Estimates, from a fitted model

ML-estimated energy gap [eV]
Sr0.5Mn0.5ZnSO: 2.7
PrGdSe3: 1.5
Al0.99Hg0.01Sb0.99Te0.01: 1.6
Cu0.3Ag0.7S2: 1.4
orthorhombic Pb0.54Ge0.46S (space group No. 62): 1.3
orthorhombic CsSiLi3O7 (space group No. 33): 5.7
Ge3Bi2Pb8Se2S15: 1.4
Sc0.3Ga0.7N: 3.6
AgCsHfS3: 2.0
monoclinic Mg0.17Zn0.83WO4 (space group No. 13): 3.8
Al1.64Cu0.36Se2.65: 2.7
TbCo0.01Fe0.99O3 (space group Pnma): 2.0
MgCdGe2Sb4: 0.59
KTi2ScO6: 3.4
CrB0.85Fe0.15O3: 2.6
ErTa0.6V0.4S4: 1.2
Li8Se6Pb: 1.8
Ho3BiO6: 3.2
Ge0.74Pd0.26O2: 2.4
rhombohedral Sc0.85Au0.15I3 (space group No. 148): 2.0
CdAg2GeSe4: 1.4
Mg2.55Zn0.45P2: 1.9
MgIn2SiAs4: 1.3
orthorhombic O3.25OsTe0.75 (space group No. 58): 1.0